ML estimates for real and hypothetical materials (not calculations):

ML-DFT (r2SCAN) gives SnZr3O8 (P-1) an εs of 20.3.
ML-r²SCAN+rVV10 with HSE06 band edges predicts that TiAl3(101)/ZnGa2S4(100) (remark: this method failed a lab check) has an electron Schottky barrier of 1.51 eV.
ML-DFT (r2SCAN) gives a film of crystalline HfW on amorphous HfSiO4, interfacial oxygen 2 nm⁻² (remark: a learned potential made the glass) a work of separation W_sep without relaxation of 2.52 J m-2.
ML-r²SCAN+rVV10 gives a (001)-oriented In2HfN2S2 surface (C2/m) an ionization potential of 6.16 eV.
ML-DFT (r2SCAN) gives dilute-limit Sc incorporation in fcc platinum a solution enthalpy referenced to the pure solute element of -4.37 eV.
an ML model of a dielectric-dependent hybrid with spin–orbit coupling gives the β-AlGaO3–β-Al1.5In0.25Ga0.25O3 heterointerface on β-Al0.5In0.5GaO3(001) (remark: this method failed a lab check) a valence band lineup (β-AlGaO3 measured from β-Al1.5In0.25Ga0.25O3) of 0.21 eV.
ML-DFT (r2SCAN) gives ScIr/GaN(10-10) a γ_int of 0.54 J m-2.
ML-r²SCAN+rVV10 with HSE06 band edges gives FePt(101)/Sr2ZnN2(001), fit 3 (remark: this method failed a lab check) an electron Schottky barrier of 0.86 eV.
ML-DFT (r2SCAN) predicts that a film of Sr3Hf on amorphous Al2O3 (remark: a learned potential made the glass) has a work of separation W_sep without relaxation of 2.68 J m-2.
ML-DFT (r2SCAN) predicts that amorphous 36.4Y2O3·48.5SiO2·15.2Al2O3 (remark: a learned potential made the glass) has a formation energy per atom of -3.41 eV atom⁻¹.
ML-r²SCAN+U predicts that Al3FeBa2O8 (P21) has a ΔEf of -3.09 eV atom⁻¹.
ML-r²SCAN+rVV10 gives the (110) surface of CdMnSe2 (P-4m2) (from the bulk band edges) an ionization potential of 6.05 eV.
ML-DD-RSH-CAM gives the point defect Co_{Ge} in GeS (germanium monosulfide) (Pnma) (remark: further charges may be stable) a charge-state transition level (−1/0) referenced to the VBM of 1.27 eV.
ML-r²SCAN+rVV10 gives UCu2Tl2Te4 (C2/m) an estimated bandgap of 0.19 eV.
ML-r²SCAN+U predicts that FeAsO3 (R-3) has a B0 of 32.1 GPa.
ML-DFT (r2SCAN) gives a-Si0.67La0.33O1.117N0.479 (remark: a learned potential made the glass) a formation energy per atom of -2.60 eV atom⁻¹.